Surrogate-model predictions

surrogate r2SCAN+rVV10 gives C49 ZrSi2 (010) on cubic BaSnO3 (100) (remark: this method failed a lab check: work of separation) a work of interfacial separation of 2.7 J/m^2.
surrogate r2SCAN+rVV10 predicts that cubic LaZn (110) on cubic CdSe (110) (remark: this method failed a lab check: work of separation) has a work of interfacial separation of 1.5 J/m^2.
surrogate r2SCAN+rVV10 gives MgCu2-type YNi2 (111) on hexagonal Li3P (10-10) (remark: this method failed a lab check: work of separation) a work of interfacial separation of 2.1 J/m^2.
surrogate r2SCAN+rVV10 gives R-3m B6O(10-11) on I41/amd TbVO4(110) a work of interfacial separation of 2.2 J/m^2.
surrogate r2SCAN+rVV10 predicts that P63/mmc Ta4AlC3(0001) on P63/mmc ZrNi3(0001) has a work of interfacial separation of 4.7 J/m^2.
surrogate r2SCAN+rVV10 gives hexagonal Nb2GaC (0001) on monoclinic LaNbO4 (110) (remark: this method failed a lab check: work of separation) a work of interfacial separation of 1.4 J/m^2.
surrogate r2SCAN+rVV10 gives Pm-3m ScPt3(100) on Fm-3m ZrO2(110) (remark: this method failed a lab check: work of separation) a work of interfacial separation of 2 J/m^2.
surrogate r2SCAN+rVV10 gives cubic YH2 (110) on MgCu2-type HfMo2 (110) a work of interfacial separation of 2.9 J/m^2.
surrogate r2SCAN+rVV10 predicts that P63/mmc Ti2AlC(0001) on P63/mcm Hf5Si3(0001) has a work of interfacial separation of 4.3 J/m^2.
surrogate r2SCAN+rVV10 gives Ni2B (101) covered by Zn (0001) (remark: this method has passed no lab check, and failed one on pairs that react) a work of separation (WoS) of 3.1 J/m^2.
surrogate r2SCAN+rVV10 gives Cmcm Nb2B3(010) on Fm-3m Mg2Sn(110) (remark: this method failed a lab check: work of separation) a work of interfacial separation of 2.3 J/m^2.
surrogate r2SCAN+rVV10 predicts that cubic V3Ge (111) on tetragonal Ta3B2 (110) has a work of interfacial separation of 5.2 J/m^2.
surrogate r2SCAN+rVV10 predicts that R-3 ZnTiO3(0001) on Pnnm InS(010) has a work of interfacial separation of 0.4 J/m^2.
surrogate r2SCAN+rVV10 gives orthorhombic CaTi2O4 (001) on trigonal TiS2 (0001) (remark: this method failed a lab check: work of separation) a work of interfacial separation of 1.9 J/m^2.
surrogate r2SCAN+rVV10 gives TaSi2 (0001) covered by Co (0001) (remark: this method has passed no lab check, and failed one on pairs that react) a work of separation (WoS) of 4.5 J/m^2.
surrogate r2SCAN+rVV10 predicts that Zr(0001) on NbO(110) (niobium monoxide structure) (remark: this method has passed no lab check, and failed one on pairs that react) has a work of separation (WoS) of 3.8 J/m^2.
surrogate r2SCAN+rVV10 gives Pm-3n Mo3Si(110) on Fm-3m TbAs(100) a work of interfacial separation of 2.8 J/m^2.
surrogate r2SCAN+rVV10 gives orthorhombic Pd7Se4 (110) on tetragonal ZnCN2 (110) (remark: this method failed a lab check: work of separation) a work of interfacial separation of 0.7 J/m^2.
surrogate r2SCAN+rVV10 gives CuAu(101) on La2SiO5(100) (X1 oxyorthosilicate structure) (remark: this method failed a lab check: a work of adhesion's change between two substrates) a work of separation (WoS) of 0.9 J/m^2.
surrogate r2SCAN+rVV10 gives tetragonal Pt2Si (100) on orthorhombic LiC (011) (remark: this method failed a lab check: work of separation) a work of interfacial separation of 1.3 J/m^2.
surrogate r2SCAN+rVV10 predicts that t-HfO2 (100) on cubic Rb2TeCl6 (100) has a work of interfacial separation of 0.3 J/m^2.
surrogate r2SCAN+rVV10 predicts that Pm-3m BaNbO3(100) on Fm-3m NaCl(100) (remark: this method failed a lab check: work of separation) has a work of interfacial separation of 1.1 J/m^2.
surrogate r2SCAN+rVV10 predicts that CsCl-type HoRh (100) on orthorhombic RbO (011) (remark: this method failed a lab check: work of separation) has a work of interfacial separation of 1.3 J/m^2.
surrogate r2SCAN+rVV10 gives Pm-3m TiIr3(110) on P63/mmc Co(0001) a work of interfacial separation of 4.3 J/m^2.